Surrogate-model predictions

| Compound | Theory | Remark | Work of separation [J/m²] |
|---|---|---|---|
| Re(0001)/Sr<sub>3</sub>V<sub>2</sub>O<sub>8</sub>(0001) junction | estimated r2SCAN+rVV10 | this method failed a lab check: work of separation | 0.95 |
| Pm-3m NiAl(111) on Fddd Ag2SeO4(001) | estimated r2SCAN+rVV10 | this method failed a lab check: work of separation | 2.93 |
| NbN(110) covered by Ba(110) | estimated r2SCAN+rVV10 | this method has passed no lab check, and failed one on pairs that react | 2.37 |
| RuO<sub>2</sub>(101)/Ti<sub>2</sub>C(111) junction | estimated r2SCAN+rVV10 | - | 6.46 |
| R-3c GaF3(01-12) on P2/c ScNbO4(010) | estimated r2SCAN+rVV10 | - | 1.26 |
| MgSiN<sub>2</sub>(100) covered by CuPd(110) | estimated r2SCAN+rVV10 | this method failed its lab check | 2.11 |
| P63/mmc Mg(0001) on P42/mnm CrO2(101) | estimated r2SCAN+rVV10 | - | 2.72 |
| TbHg(100)/CrB(111) junction | estimated r2SCAN+rVV10 | - | 3.28 |
| TaRu(101)/Bi(0001) junction | estimated r2SCAN+rVV10 | - | 1.82 |
| CoGa<sub>3</sub>(001)/Ni<sub>3</sub>P(100) junction | estimated r2SCAN+rVV10 | - | 3.45 |
| BiNbO<sub>4</sub>(010)/SnNb<sub>2</sub>O<sub>6</sub>(100) junction | estimated r2SCAN+rVV10 | - | 1.37 |
| LiPd(0001)/NdB<sub>6</sub>(111) junction | estimated r2SCAN+rVV10 | - | 2.37 |
| NiSb(10-11)/Ta<sub>2</sub>Si(101) junction | estimated r2SCAN+rVV10 | - | 3.47 |
| ZnV<sub>2</sub>O<sub>6</sub>(10-1)/HoN(100) junction | estimated r2SCAN+rVV10 | - | 1.24 |
| Fm-3m Pt(111) on R-3 BiI3(0001) | estimated r2SCAN+rVV10 | this method failed a lab check: work of separation | 0.83 |
| HoMg(100)/SrO(100) junction | estimated r2SCAN+rVV10 | this method failed a lab check: work of separation | 1.81 |
| Tm(0001)/BeO(10-10) junction | estimated r2SCAN+rVV10 | this method failed a lab check: work of separation | 1.42 |
| β-silicon nitride-structured Si<sub>3</sub>N<sub>4</sub>(0001) covered by AgMg(110) | estimated r2SCAN+rVV10 | this method failed its lab check | 1.72 |
| TaAs<sub>2</sub>(10-1)/ZrNi<sub>3</sub>(0001) junction | estimated r2SCAN+rVV10 | - | 2.75 |
| HfIr<sub>3</sub>(110)/ThGe(100) junction | estimated r2SCAN+rVV10 | - | 4.15 |
| Cu(111)/HoTl(110) junction | estimated r2SCAN+rVV10 | - | 2.57 |
| ZnO(11-20)/CaHBr(001) junction | estimated r2SCAN+rVV10 | - | 0.62 |
| CrGeTe<sub>3</sub>(0001)/WSe<sub>2</sub>(0001) junction | estimated r2SCAN+rVV10 | - | 0.3 |
| Ni<sub>3</sub>Ge(100)/orthorhombic SrZrO<sub>3</sub>(010) junction | estimated r2SCAN+rVV10 | this method failed a lab check: work of separation | 2.28 |
| NbP(101)/Pd<sub>3</sub>P<sub>2</sub>S<sub>8</sub>(0001) junction | estimated r2SCAN+rVV10 | this method failed a lab check: work of separation | 1.75 |
| VN(100)/YbSi<sub>2</sub>(11-21) junction | estimated r2SCAN+rVV10 | - | 1.29 |
| CuPN<sub>2</sub>(100)/CaI<sub>2</sub>(0001) junction | estimated r2SCAN+rVV10 | - | 0.42 |
| Sr<sub>2</sub>TiO<sub>4</sub>(001) covered by Ce(001) | estimated r2SCAN+rVV10 | this method failed a lab check: a work of adhesion's change between two substrates | 1.48 |
| Ta<sub>3</sub>N<sub>5</sub>(110) covered by Pt<sub>3</sub>Sn(111) | estimated r2SCAN+rVV10 | this method failed its lab check | 1.57 |
| TaIrTe<sub>4</sub>(001)/YOF(0001) junction | estimated r2SCAN+rVV10 | this method failed a lab check: work of separation | 0.32 |
| CoSn<sub>2</sub>(101)/B<sub>6</sub>As(10-11) junction | estimated r2SCAN+rVV10 | this method failed a lab check: work of separation | 2.89 |
| LaYO<sub>3</sub>(100)/CuRhO<sub>2</sub>(11-20) junction | estimated r2SCAN+rVV10 | - | 1.78 |